These calculated values have been blurred a little, so none is exact

Task: estimate the approximate HSE06 result for the F_O-Li_Zn pair in InGaZnO4 (P2/m) (an ordered alloy).
Answer: binding energy (positive if they attract) (Fermi level at mid-gap) 0.52 eV

Q: What does approximate HSE06 give for a nearest-neighbor pair of Y substituting for Zr and Sc at a Hf site in Hf0.5Zr0.5O2 in hafnia's polar orthorhombic form, with Hf and Zr in alternate (001) planes (remark: the host may rearrange around Sc_Hf–Y_Zr(+1); the host may rearrange around Sc_Hf(+1))?
A: The fixed-charge binding energy (q = +1) is 0.99 eV.

Task: estimate the approximate HSE06 result for the nearest-neighbour configuration of a single Si atom replacing Hf and La at a site normally held by Hf in monoclinic HfO2 (P21/c).
Answer: fixed-charge binding energy for La_Hf(-1) + Si_Hf(0) → La_Hf–Si_Hf(-1) 0.99 eV

Task: estimate the approximate HSE06 result for the Be_Ga-Zn_Ga complex in β-Ga2O3.
Answer: binding energy (positive if they attract) (Be_Ga(0) + Zn_Ga(-1) → Be_Ga–Zn_Ga(-1)) 0.17 eV

Q: What does approximate HSE06 give for the nearest-neighbour configuration of Hf occupying one Al site and Ca at a site normally held by Al in alpha-Al2O3 (R-3c)?
A: The binding energy (positive if they attract) (Ca_Al(-1) + Hf_Al(+1) → Ca_Al–Hf_Al(0)) is 0.76 eV.

Q: What does approximate HSE06 give for a nearest-neighbor pair of substitutional phosphorus on the nitrogen sublattice and a lithium atom occupying a gallium site in α-GaN (remark: Li_Ga–P_N(+4) can rearrange into a lower defect; Li_Ga–P_N(+4) has rearranged away from the named sites; Li_Ga–P_N can rearrange into a lower defect)?
A: The binding energy of the complex formed via Li_Ga(+1) + P_N(+1) + 2 h⁺ → Li_Ga–P_N(+4) is 4.56 eV.

Q: What does approximate HSE06 give for a defect pair of vanadium incorporated on the Si sublattice and B incorporated on the Si sublattice in 4H-SiC (#186)?
A: The binding energy of the complex (positive means attraction) for Fermi energy at mid-gap is -0.09 eV.

Task: estimate the approximate HSE06 result for N on P's site next to interstitial H in zinc-blende InP (F-43m).
Answer: fixed-charge binding energy for N_P(0) + H_i(+1) + e⁻ → N_P–H_i(0) 1.65 eV

Q: What does approximate HSE06 give for the nearest-neighbour configuration of the N_As substitutional defect and Mg at a site normally held by Ga in zinc-blende GaAs?
A: The binding energy (positive if they attract) (Fermi level at the valence band's top) is 0.83 eV.

Q: What does approximate HSE06 give for the first-neighbour pair formed by a vacant Ge site and a vacant Si site in zinc-blende SiGe (F-43m) (an ordered alloy) (remark: v_Ge–v_Si can rearrange into a lower defect; v_Ge(-1) can rearrange into a lower defect)?
A: The complex binding energy for total charge -2 is 1.78 eV.

Task: estimate the approximate HSE06 result for the Mg-on-Si substitution directly beside one Cu atom in an interstitial position in alpha-quartz SiO2 (remark: Mg_Si–Cu_i(0) can rearrange into a lower defect; Mg_Si–Cu_i can rearrange into a lower defect; the host may rearrange around Mg_Si(0)).
Answer: neutral-state association energy 8.17 eV

Q: What does approximate HSE06 give for the Cr interstitial and the B-on-Si substitution side by side in silicon?
A: The binding energy with the Fermi level at the valence band's top is 0.54 eV.

Q: What does approximate HSE06 give for the first-neighbour pair formed by a single Cl atom replacing S and Nb substituting for W in 2H-WS2 (P63/mmc)?
A: The binding energy for E_F pinned at the valence band's top is 0.82 eV.

Q: What does approximate HSE06 give for the Zn_In substitutional defect and one Ga atom in place of a host In atom on neighbouring sites in bixbyite In2O3?
A: The binding energy of the -1 complex is -0.12 eV.

Task: estimate the approximate HSE06 result for the P_Si-V_O complex in hafnon, HfSiO4.
Answer: energy lowering upon pairing, P_Si(+1) + v_O(0) → P_Si–v_O(+1) 1.11 eV

Q: What does approximate HSE06 give for O at an interstitial site as a nearest neighbour of an interstitial O atom in monoclinic ZrO2 (remark: O_i–O_i(0) is lower with its parts further apart)?
A: The binding energy (positive if they attract) (O_i(0) + O_i(0) → O_i–O_i(0)) is -0.06 eV.

Q: What does approximate HSE06 give for a nearest-neighbor pair of Mg replacing an Al atom and Ca on the Al site in wurtzite AlN?
A: The pair binding energy at total charge -1 is 0.78 eV.

Q: What does approximate HSE06 give for one Ti atom in place of a host Mg atom immediately neighbouring a vacancy on the Mg sublattice in rock-salt MgO?
A: The neutral complex dissociation energy is 8.01 eV.